Surrogate-model predictions

ML-predicted HSE06 predicts that a defect pair of phosphorus on the hafnium site and nitrogen on the oxygen site in ferroelectric orthorhombic HfO<sub>2</sub> has an association energy (N<sub>O</sub><sup>•••</sup> + P<sub>Hf</sub><sup>•</sup> ⇌ (N<sub>O</sub>-P<sub>Hf</sub>)<sup>••••</sup>, positive if bound) of 1.51 eV.